ML-r2SCAN+rVV10 gives amorphous Hf79Al21 oxide (remark: a learned potential made the glass) a ΔEf of -3.64 eV atom⁻¹.
ML-r2SCAN predicts that non-crystalline Ca0.55Fe0.23Ti0.22 (remark: a learned potential made the glass) has a ΔEf of 0.20 eV atom⁻¹.
ML-r2SCAN gives amorphous Co41Zr51Ta8 (remark: a learned potential made the glass) a ΔEf of -0.05 eV atom⁻¹.
ML-r2SCAN+rVV10 predicts that SiAlZrBOxNy glass (Si:Al:Zr:B = 52:29:10:9, O:N = 83:17) (remark: a learned potential made the glass) has a ΔEf of -2.68 eV atom⁻¹.